Estimated by a model fitted to DFT

{"compound": "monoclinic HfO2", "space_group": "P21/c", "system": "N on O's site next to interstitial K", "method": "ML-predicted HSE06", "remark": "shallow levels aren't counted", "ε(+5/+3) above the valence band maximum [eV]": 1.19}
{"compound": "SiC", "space_group": "F-43m", "system": "N substituting Si and migrating via a Si vacancy in the -1 charge state, 3C", "method": "surrogate r2SCAN", "rate-limiting migration barrier [eV]": 5.75}
{"compound": "theta-Al2O3", "space_group": "C2/m", "system": "Be on Al's site next to Nb on Al's site", "method": "ML-estimated HSE06", "remark": "shallow levels aren't counted", "position of the +1/0 level above the VBM [eV]": 3.74}